# Learned estimates of DFT results for real and hypothetical materials (not calculations)

crystal & symmetry & system & functional & remark & result \\
\hline
VFe6Al5 & P2/m & (001) surface & ML-RPBE & - & H adsorption energy (RPBE) -0.38 eV \\
PtSn₂/ZnO(0001̄) metal-semiconductor junction & - & - & ML-r²SCAN with HSE06 band edges & this method failed a lab check & electron barrier height 0.44 eV \\